Formula, Theory, Remark, Result
Al0.1875Ga0.8125As0.5625P0.4375/GaAs0.9375P0.0625 on AlP(001), ML-HSE06+SOC, this method failed a lab check, conduction band discontinuity ΔEc (positive if higher in GaAs0.9375P0.0625) 0.00 eV
AlAs1−xSbx (x = 0.1875)/AlxGa1−xAs (x = 0.625) heterostructure on GaP(110), ML-HSE06+SOC, this method failed a lab check, conduction band discontinuity ΔEc (positive if higher in Al0.625Ga0.375As) 0.36 eV
Ge/GaAs1−xSbx (x = 0.375) heterostructure on In0.5625Al0.4375P(001), ML-HSE06+SOC, this method failed a lab check, conduction band discontinuity ΔEc (positive if higher in GaAs0.625Sb0.375) 0.12 eV
InAs1−xSbx (x = 0.125)/In0.6875Al0.125Ga0.1875As heterostructure on GaSb(001), ML-HSE06+SOC, this method failed a lab check, conduction band discontinuity ΔEc (positive if higher in In0.6875Al0.125Ga0.1875As) 0.16 eV
InxGa1−xAs (x = 0.375)/In0.6875Al0.1875Ga0.125P heterostructure on InP(001), ML-HSE06+SOC, this method failed a lab check, conduction band discontinuity ΔEc (positive if higher in In0.6875Al0.1875Ga0.125P) 0.56 eV
Zn0.25Mg0.75S0.8125Se0.1875/InxAl1−xP (x = 0.5) heterostructure on Ge(110), ML-HSE06+SOC, this method failed a lab check, conduction band discontinuity ΔEc (positive if higher in In0.5Al0.5P) -0.21 eV
InAs/InxGa1−xSb (x = 0.0625) heterostructure on InAs0.5P0.5(001), ML-HSE06+SOC, this method failed a lab check, conduction band discontinuity ΔEc (positive if higher in In0.0625Ga0.9375Sb) 0.95 eV
In0.3125Ga0.6875As0.75Sb0.25/AlxGa1−xSb (x = 0.6875) heterostructure on GaSb(001), ML-HSE06+SOC, this method failed a lab check, conduction band discontinuity ΔEc (positive if higher in Al0.6875Ga0.3125Sb) 1.20 eV